# Neural-network predictions for known or invented materials (not simulated directly)

Calculations on RaSc₄O₇ [C2/m] with ML-r²SCAN yield a directionally averaged lattice thermal conductivity κl at 300 K for a monoisotopic composition (Peierls–Boltzmann equation, r2SCAN) of 4 W/(m K). With an ML model of a learned potential, we obtain for amorphous As33Ge20Se40Te7 a mass density of 4.4 g/cc. With ML-r²SCAN, we obtain for BiB2O5 [Pnma] a plasma energy of 1.5 eV. With ML-HSE06, we obtain for Ba9Sr12Mg6Ga2Cl3 [R-3] a predicted Eg of 0.0 eV. With ML-r2SCAN+rVV10 with HSE06 band edges, we obtain for monolayer WS2 on TiN(100) (remark: this method failed a lab check) an n-type SBH of 0.1 eV. With an ML model of the study of a defect (r2SCAN+rVV10, against HSE06's band edges), we obtain for a Ni substitutional on Ti (Ni_Ti) in SrCuTiS₃ [Cmcm] (remark: further charges may be stable) an E_form (mid-gap Fermi level, growth conditions favoring the defect) of 0.8 eV. With ML-r²SCAN, we obtain for Ba5Co4 [C2/m] a plasma energy of 1.4 eV. Calculations on amorphous silicon magnesium phosphorus oxide (Mg/(Si+Mg+P) = 0.27, P/(Si+Mg+P) = 0.19) with ML-r2SCAN with HSE06's shift (remark: a learned potential made the glass; this method failed a lab check) yield a predicted optical band gap (Tauc) of 6.8 eV. Calculations on largely disordered Pt3Y on amorphous HfO2 with ML-r²SCAN (remark: a learned potential made the glass; this method failed a lab check) yield an effective metal work function of 4.4 eV. Calculations on the (311) surface of NpTe [Fm-3m] with ML-r²SCAN yield a surface energy σ of 0.7 J m-2. Calculations on a β-Al₀.₅In₀.₂₅Ga₁.₂₅O₃/β-Al₀.₇₅In₀.₂₅GaO₃ heterostructure, strained to β-In₀.₂₅Ga₁.₇₅O₃ (010) with an ML model of a dielectric-dependent hybrid + spin-orbit coupling (remark: this method failed a lab check) yield a conduction band offset ΔEc (positive if lower in β-Al₀.₅In₀.₂₅Ga₁.₂₅O₃) of 0.3 eV. Calculations on Sn₂(BO₃)Br [P321] with ML-r²SCAN yield a low-frequency dielectric constant of 14. With ML-r2SCAN with HSE06 band edges, we obtain for Ta on Mg's site in Mg2TaN3 [C2/m] (in the growth that favours it most) (remark: further charges may be stable) a formation energy (EF = Eg/2) of -1.9 eV. With ML-r2SCAN+rVV10, we obtain for SrCuPtTe₃ [P2₁/m] a predicted Eg of 0.0 eV. With ML-r2SCAN+rVV10, we obtain for AgMg(110) on a Li₂O(111) substrate (remark: this method failed a lab check) an interfacial cleavage energy of 0.4 J m-2. With ML-r²SCAN, we obtain for HfAl [Cmcm] a plasma energy of 4.9 eV. With ML-r2SCAN+rVV10, we obtain for amorphous La oxynitride with 64% N (remark: a learned potential made the glass) a mass density of 6.1 g/cc. With ML-r²SCAN, we obtain for a (1̄11)-oriented YMg₂Zr₆P₅N₄ surface [P1] a WF of 3.4 eV. Calculations on the VS₂/1L-WS₂ junction with ML-r2SCAN+rVV10 with HSE06 band edges (remark: this method failed a lab check) yield an n-type SBH of 1.7 eV. Calculations on LuCoO₂ [R3̄m] with ML-r2SCAN+U and HSE06 yield a low-frequency dielectric constant of 11. With ML-r2SCAN+rVV10, we obtain for a-Se-Te-Ge (25 at.% Te and 11 at.% Ge, balance Se) (remark: a learned potential made the glass) a tensile modulus of 15 GPa. Calculations on Mg2Pd3Cu [P-3m1] with ML-r²SCAN yield a plasma energy of 5.9 eV. With ML-r²SCAN, we obtain for K2Ba2US6 [C2/m] a directionally averaged lattice thermal conductivity κl at 300 K for a monoisotopic composition (Peierls–Boltzmann equation, r2SCAN) of 1.3 W/(m K). Calculations on the Sb(011̄2)/1L-SnSe junction with ML-r2SCAN+rVV10 yield an energy per unit area to separate the interface into unrelaxed slabs of 0.5 J m-2. With ML-r²SCAN, we obtain for a (213̄1)-oriented PaOSeCl surface [R3m] (from the bulk band edges) an ionization potential of 6.3 eV. With ML-r²SCAN, we obtain for Ir with Be in solid solution (450 K) a segregation free energy at grain boundaries (ΔF_seg) of -0.7 eV. With ML-r2SCAN+rVV10 with HSE06 band edges, we obtain for Th(100) deposited on ThOS(001) (remark: this method failed a lab check) an n-type SBH of -0.4 eV. With ML-r2SCAN+rVV10 with HSE06 band edges, we obtain for Ni₂Si(101) deposited on trigonal La₂O₃(0001) (remark: this method failed a lab check) an n-type SBH of 2.1 eV. With ML-r2SCAN+rVV10, we obtain for CuTe2O6F2 [P-1] an effective mass (holes) of 10 m0. Calculations on CsMn₂InCl₆ [C2/c] with ML-r2SCAN+rVV10 yield a conduction-band effective mass of 3 m0. With ML-r2SCAN+rVV10, we obtain for SrAgSF [P4/nmm] (remark: without LO-TO splitting) an ω_max(Γ) of 328 cm^-1. Calculations on Mo(110) on a HfSi₂(101) substrate with ML-r2SCAN+rVV10 (remark: this method failed a lab check) yield an interfacial cleavage energy of 4.1 J m-2.